Approximate values from a learned model for real and hypothetical materials (not first-principles results)

Ag$_3$Fe$_6$Y$_{10}$Ba$_3$N$_{11}$ (space group P1)
functional: ML-HSE06
estimated E$_g$: 0.00 eV

weberite-type TaY$_3$O$_7$ (space group C222$_1$), Cr-on-Ta substitution (Cr$_{\mathrm{Ta}}$), in the growth that favours it most
functional: ML-r²SCAN with HSE06 band edges
remark: further charges may be stable
defect formation enthalpy with the Fermi energy at midgap: -0.16 eV

Y$_2$Tl$_5$Ge$_4$O$_{13}$F (space group P2$_1$/m), P-on-Ge substitution (P$_{\mathrm{Ge}}$), in the growth that favours it most
functional: ML-r²SCAN with HSE06 band edges
remark: further charges may be stable
defect formation enthalpy with the Fermi energy at midgap: 0.14 eV

IrSr$_3$O$_6$ (space group P2$_1$/c)
functional: ML-r²SCAN, quasi-harmonic to first order
mean linear thermal expansion coefficient at 300 K from r2SCAN: 7.9 ppm/K

ZnTaNa$_4$F$_{12}$ (space group P2$_1$/c)
functional: ML-r2SCAN
effective hole mass: 18.1 mₑ

S in the Pt matrix (T = 600 K)
functional: ML-r2SCAN
segregation free energy at grain boundaries (ΔF$_{seg}$): -1.21 eV

RbHgSbF6 (space group C2/m)
functional: ML-r2SCAN
formation energy per atom: -2.35 eV per atom

InSe (0001) (P6$_3$/mmc) on a Ga$_2$O$_3$ (100) (C2/m) substrate
functional: ML-r²SCAN+rVV10 with HSE06 band edges
valence band lineup (InSe measured from Ga$_2$O$_3$): 2.30 eV